Approximate values from a learned model for materials that may not exist:

With ML-r2SCAN+U shifted to the HSE06 gap, we obtain for Cs5CaCu4F15 in P63/mmc a Abbe number of 56.
With ML-r2SCAN+rVV10 with HSE06 band edges, we obtain for F$\bar{4}$3m CuI(110) on a P$\bar{4}$m2 InGaAs$_2$(100) [zincblende (110)] substrate a conduction offset (film less substrate) of 1.7 eV.